Machine-learning estimates for possibly hypothetical materials:

When the (101) facet of beryllium tungstate (BeWO4) (P2/c, no. 13) is calculated with ML-r2SCAN, the predicted surface gap is 3.4 eV.
We ran ML-r2SCAN+rVV10 on C9H4N2F4Pb (P21/c) and found that its predicted Eg (direct) is 3.2 eV.
When Fe2Te2Sb (P-3m1) is calculated with ML-r2SCAN, the real part ε1 of the complex permittivity for 633 nm light is 2.
When In2MoO6 (Pnnm, no. 58) is calculated with ML-r2SCAN, the B/G is 2.4.
We ran ML-r2SCAN on CaMg5Rh6 (Immm, no. 71) and found that its resistivity × MFP, worst axis is 12 ×10⁻¹⁶ Ω m².
When Y5HoNi2Ge3Rh4 (P1) is calculated with ML-r2SCAN (remark: 4f moments left out), the absolute DOS spin polarization at EF is 3 %.
We ran ML-r2SCAN on Li6SeO6 (R-3) (at 300 K) and found that its median free path of the heat carriers is 28 nm.
We ran ML-r2SCAN on AuFe2NV (P4/mmm, no. 123) and found that its imaginary part of the dielectric constant at a wavelength of 633 nm is 23.
When Hg2Mg14STe18 (F-43m, no. 216) is calculated with ML-r2SCAN+rVV10 and r2SCAN, the maximum piezoelectric strain constant in shear is 9 pC/N.
We ran ML-r2SCAN+rVV10 on RbBiIn2I6 (R3) and found that its SOC-corrected formation energy is -0.7 eV/atom.
We ran ML-r2SCAN+U on O6SV2 (P42/mnm, no. 136) and found that its cell volume per atom is 9.5 Å3/atom.
We ran ML-r2SCAN on AgSSc2Y (P4/mmm, no. 123) and found that its r.m.s. Fermi speed is 2.8 ×10⁵ m/s.
We ran ML-r2SCAN on IrSnTb (Pnma, no. 62) and found that its ε2^inter(3 eV) is 13.
We ran ML-r2SCAN and HSE06 on Ag2CuO7P2 (P-421m, no. 113) and found that its maximum piezoelectric strain constant in shear is 5 pC/N.
We ran ML-r2SCAN+rVV10 on ZrRbO3 (Pnma) and found that its C44 is 30 GPa.
When CsMgVCl6 (C2/c) is calculated with ML-r2SCAN+U+rVV10 shifted to the HSE06 gap, the double refraction at long wavelengths is 0.018.